formula  symmetry  case  method  remark  result
interface between SnP3 and Ga2AsSb(001)  -  -  ML-DFT-r2SCAN  -  interface energy 0.5 J/m²
C8H8Ag2CoN6O11  No. 2  (1-10) facet  ML-r²SCAN+rVV10  -  ionization energy 5.4 eV
cesium barium bromide CsBa2Br5  No. 14  -  ML-DFT-HSE06  -  predicted band gap 5.6 eV
GaCd2Na5Ge2O10  No. 4  -  ML-DFT-r2SCAN  -  bulk modulus 65 GPa
lanthanum titanium nitride LaTi4N6  No. 63  -  ML-DFT-r2SCAN  -  bulk modulus 234 GPa
interface between TiRe and AlGaN2(10-10)  -  -  ML-r²SCAN with HSE06 band edges  this method failed a lab check  electron barrier 1.5 eV
amorphous Al65Y28Sr7 oxynitride with 11% N  -  -  ML-r²SCAN+rVV10  a learned potential made the glass  Young's modulus 123 GPa
Y6Mn9B12Mo5Ru8  No. 6  -  ML-DFT-r2SCAN  -  plasma frequency 1.6 eV
Rb4(I2P2O7)2·I2O  No. 15  V_O center, at the defect's most favorable μ limit  ML-r²SCAN with HSE06 band edges  further charges may be stable  formation energy with Fermi level in mid gap 1.2 eV
La-Co-Al compound La3Co4Al4  No. 217  -  ML-DFT-r2SCAN  -  predicted band gap 0.0 eV
Bi2Al2Mg2SrNa6Te12  No. 1  (001) facet  ML-r²SCAN+rVV10  -  surface energy 0.4 J/m2
Li4UO5  I4/m  Nb on U's site, in the growth that favours it most  ML-r²SCAN with HSE06 band edges  further charges may be stable  formation energy with Fermi level in mid gap 1.3 eV
I4/mmm NbPd3(001) on C2/c Bi2Se3O10(100)  -  -  ML-r²SCAN+rVV10 with HSE06 band edges  this method failed a lab check  electron barrier 1.6 eV
PrSiS3  No. 14  Cr_Pr center  ML-DFT-HSE06  further charges may be stable; 4f levels left out  transition level above valence band (+1/0) 0.2 eV
RhPtNbHfS10  No. 2  -  ML-DFT-HSE06  -  predicted band gap 0.9 eV
AlCuP2S6  No. 4  -  ML-r²SCAN+rVV10  -  energy of formation -0.5 eV/atom